# Surrogate-model predictions for real and hypothetical materials (not calculations)

With ML-DFT (r2SCAN), we obtain for Rb3Li2PbF9 (P-3m1, trigonal) an energy offset of the second conduction band from the first of 4.7 eV.
With ML-DFT (r2SCAN), we obtain for K2NaHf3Ag3S9 (P21/m, monoclinic) an energy offset of the second conduction band from the first of 0.1 eV.
Calculations on Rb6MnI8 (R-3) with ML-r2SCAN+rVV10 yield an energy offset of the second conduction band from the first of 0.3 eV.
With ML-DFT (r2SCAN), we obtain for NaBaLaTeO6 (F-43m) an energy offset of the second conduction band from the first of 0.7 eV.
With ML-DFT (r2SCAN), we obtain for NaBi2AsO6 (Cc, monoclinic) an energy offset of the second conduction band from the first of 0.7 eV.
Calculations on Ca3P4 (Fdd2) with ML-r2SCAN+rVV10 yield an energy offset of the second conduction band from the first of 0.1 eV.
With ML-r2SCAN+rVV10, we obtain for SrYCuTe2Se (Cmcm, orthorhombic) an energy offset of the second conduction band from the first of 0.4 eV.
Calculations on P14H30N8O4Pt (P-1, triclinic) with ML-r2SCAN+rVV10 yield an energy offset of the second conduction band from the first of 0.2 eV.
Calculations on Bi2SSeI2 (Pm, monoclinic) with ML-r2SCAN+rVV10 yield an energy offset of the second conduction band from the first of 0.4 eV.
With ML-DFT (r2SCAN), we obtain for SrFe2Ge2O8 (C2/c, monoclinic) an energy offset of the second conduction band from the first of 0.0 eV.
Calculations on MgGa2GeP4 (Pmn21, orthorhombic) with ML-DFT (r2SCAN) yield an energy offset of the second conduction band from the first of 0.0 eV.
With ML-DFT (r2SCAN), we obtain for KZnRhF6 (Imma, orthorhombic) an energy offset of the second conduction band from the first of 0.4 eV.